Values estimated by a neural network

When Ni3Te5 (C2/m) is calculated with ML-r2SCAN, the average sound velocity is 2.2 km/s.
When MgPdF5 (P-1) is calculated with ML-r²SCAN+U, the average sound velocity is 2.9 km/s.
We ran ML-r2SCAN on Y2V3Ge4 (P21/c) and found that its average sound velocity is 4.0 km/s.
We ran ML-r2SCAN on AlCa2Zn (P4/mmm) and found that its average sound velocity is 3.4 km/s.
When MnPSc2 (P4/mmm) is calculated with ML-r2SCAN, the average sound velocity is 4.1 km/s.
When Co4NiZn3 (P3) is calculated with ML-r2SCAN, the average sound velocity is 3.0 km/s.
When Al3C4LuO12 (P63/m) is calculated with ML-r2SCAN, the average sound velocity is 4.6 km/s.
When Bi3GeO7 (Cmcm) is calculated with ML-r2SCAN, the average sound velocity is 2.9 km/s.
When Bi2Ge3PtO8 (P-1) is calculated with ML-r2SCAN, the average sound velocity is 2.1 km/s.
When C2Mo2Ti (R-3m) is calculated with ML-r2SCAN, the average sound velocity is 4.8 km/s.
We ran ML-r2SCAN on Sr4Nb3Al5V11 (P4/nmm) and found that its average sound velocity is 2.9 km/s.
When In4Pt2Zn (R-3m) is calculated with ML-r2SCAN, the average sound velocity is 1.6 km/s.